README: all listed values are machine-learned estimates of what the stated method would give and should not be cited as calculations or measurements. Some random noise has been added.

The estimated HSE06 number for the interstitial trapping energy (energy before capture minus energy after, neutral charge states throughout) of the complex formed when an interstitial Zn atom joins a complex of one vacancy and two Si on adjoining lattice sites in Ge (Fd-3m) is 4.6 eV.
System: germanium with the Hf_i defect sitting right next to a single In atom replacing Ge; functional: estimated HSE06; association energy (energy released on pairing, with all species neutral): 1.4 eV.
Based on estimated r2SCAN, the relaxed work of adhesion for a film of RuAl(110) on Sr-ended SrHfO3(101) (orthorhombic perovskite structure) with 2.3e14 Mn atoms per square centimetre at the interface (remark: not checked against measurements) is estimated at 1.48 J/m².
The estimated r2SCAN best-site segregation energy (interface minus semiconductor interior) for a single P atom replacing Si at the TaRh3 (relaxed from COD 1537859)/Si(110) interface (remark: an idealized interface) is -1.05 eV.
This section concerns a vacant site bordered by one Bi and one Mg in substitutional positions in silicon, whose overall cluster binding energy (all species neutral, positive when more stable than the fully separated parts) in estimated HSE06 is about 4.3 eV.
Using estimated HSE06, we find that the binding energy (neutral pair relative to its separate neutral parts, positive if bound) for ZnTe with the Na_i defect sitting right next to N occupying one Te site is about 1.9 eV.
Next is the Fe3Si/SiGe(110) interface with substitutional Sb on the Si site (remark: an idealized interface), where estimated r2SCAN puts the interfacial segregation energy (energy at the preferred interface site, taking the semiconductor interior as zero) at about -1.9 eV.
In estimated HSE06, the defect-pair binding energy (all species neutral, positive for attraction) associated with a pair of adjacent defects in InGaAs2 (P-4m2) comprising an extra Fe atom between lattice sites and the vanadium-on-In substitution is 1.7 eV.
For a system consisting of a vacancy with two In and one C on neighbouring lattice sites in Si, the estimated HSE06 full dissociation energy (cost of separating the cluster into a vacancy and individual dopants, all neutral) is about 3.9 eV.
In estimated r2SCAN+rVV10, the work of separation (relaxed separated slabs minus the joined interface, per unit area, with the impurity on its preferred side) associated with NiAl(110) on FeSi-type CoSi(001) with 6.1e14 atoms/cm² of H between them (remark: this method has passed no lab check, and failed one on pairs that react) is 2.4 J/m².
If estimated r2SCAN is used for Ag(111) in contact with Si-ended V3Si(111) (A15 structure) across an interface containing an amount of C equivalent to 0.81 ML (remark: not checked against measurements), the resulting impurity-modified work of separation is 1.0 J/m2.
We report the estimated r2SCAN segregation energy (negative when the best interface site is more stable than a site inside the semiconductor) for a single S interstitial at the interface between ScNi5 and SiGe(110) (remark: an idealized interface) as -3.35 eV.
For the nearest-neighbour configuration of Ba substituting for Al and Br at a site normally held by As in AlAs (F-43m), we find the estimated HSE06 pairing energy (isolated neutral defects minus neutral pair, positive if bound) to be 3.2 eV.
